Values estimated by a neural network for materials that may not exist.

ML-r²SCAN+rVV10 run on InSiSe3 (R-3), neutral Se vacancy, Se-rich finished: E_form = 2.42 eV
ML-r²SCAN+rVV10 with HSE06 band edges run on ordered Ga0.5Al0.5As (I4/m), Ge(As) defect, in the growth that favours it most (remark: further charges may be stable) finished: formation energy with the Fermi level at midgap = 0.71 eV
ML-DFT-r2SCAN run on HfV2Tc4N2 (P42/mnm) finished: estimated bandgap energy = 0.00 eV
ML-r²SCAN+rVV10 run on a-Hf24.3Nb5.5Ti2.6O67.6 (remark: a learned potential made the glass) finished: density = 8.19 g/cm³
ML-DFT-r2SCAN run on (1 3 1)-oriented RbCuO4H4 surface (C2/m), from the bulk band edges finished: E_vac − E_VBM = 5.12 eV
ML-DFT-PBEsol run on (1 1 0)-oriented SnAg3 surface (Imm2) finished: work function φ = 4.38 eV
ML-DFT-r2SCAN run on ScCuS2 (P63mc) finished: estimated bandgap energy = 1.10 eV
ML-DFT-HSE06 run on Bi2DyO4At (P2221), Va(Bi) defect (remark: further charges may be stable; 4f levels left out) finished: (0/+1) CTL above the VBM = 0.19 eV
ML-r²SCAN+rVV10 with HSE06 band edges run on Mo2C(010) (Pbcn)/Ca4P2O(101) (I4/mmm) contact (remark: this method failed a lab check) finished: Schottky barrier height for electrons = 0.45 eV
an ML model of the study of adsorption in HSE06 (starting from r²SCAN's structures) run on (1 0 3)-oriented AlZn2CuSe4 surface (I-42m) finished: energy of oxygen adsorption with the Heyd–Scuseria–Ernzerhof (HSE06) functional = 1.24 eV
ML-DFT-r2SCAN run on Mg24In3Ge3Rh2 (P4/mmm) finished: estimated bandgap energy = 0.00 eV
ML-r²SCAN+rVV10 with HSE06 band edges run on monolayer MoS2 on In(001) (remark: this method failed a lab check) finished: Schottky barrier height for electrons = 0.34 eV